Surrogate-model predictions

| Formula | System | Functional | Binding energy (positive if they attract) (Ti_Hf(-1) + Na_i(+1) → Ti_Hf–Na_i(0)) [eV] |
|---|---|---|---|
| m-HfO₂ | titanium-on-hafnium substitution complexed with a sodium interstitial (Ti_Hf–Naᵢ) | ML-predicted HSE06 | 0.75 |